Estimates, from a fitted model

Columns: ML-estimated thermal conductivity κ [W/(m K)]; ML-estimated melting point [kelvin]; ML-estimated bulk modulus [gigapascals]; ML-estimated Young's modulus [gigapascals]
GaSnTe3 [R-3, no. 148]: 0.74 834 31.0 36.7
Sr0.049Zr1.12Ir0.931Sb0.9 [F-43m, no. 216]: 5.3 2092 155 165
Cu0.01Ag0.99Cl: 0.79 699 43.2 20.5
CaZn(CS3)2 [R-3, no. 148]: 1.6 888 37.1 40.9
Cd0.92Be0.08Te: 2.1 1229 43.2 40.1
Rb2Sr5As4: 1.1 1437 29.0 35.9
BaSiAg2Te4: 0.52 1097 32.2 34.4
Nd2SeS2: 2.3 1900 71 87
Ba2YInO0.5S4.5: 1.0 1593 53 68
Li8Ge4Bi4PbO20: 1.8 1211 75 98
Gd2S3O12: 2.8 1110 57 71
Er3Ga5Se12: 1.1 1270 48.6 61
Rb2AgGeI5: 0.31 689 15.2 18.1
Mg2ZrSb2: 8 1523 59 90
CsAg2Br3 [Pnma, no. 62]: 0.16 610 12.0 13.7
SrPbS2: 1.4 1571 51 74
NaSbPdSe4: 1.0 786 25.6 27.8
ZnSnP1.61As0.39: 3.6 1140 69 97
CsCa4Br3F6: 1.4 1245 39.1 51
Ba0.4Sr0.6LiF3: 2.2 1177 73 103
CsK8In3As6: 0.8 982 20.5 26.5
MnNd3Sb5 [P63/mcm, no. 193]: 6.0 1571 67 75
K6CdSiP4: 1.0 1077 24.1 30.8
Ba4F6O: 2.0 1630 58 68
Mn2.91Ti0.09O4: 4.2 1718 157 136
Ce3PO7: 2.3 2242 121 139
NbPtAs: 3.3 1590 199 164
ZrP0.7S1.3 [P4/nmm, no. 129]: 7.8 1644 99 135
MgBiAu [F-43m]: 13 896 66 59
TeBr2: 1.0 495 13.2 19.0
LiFeSe2: 4.4 1049 32.9 34.4
Sb2Te2.6S0.4: 1.0 850 38.2 48.0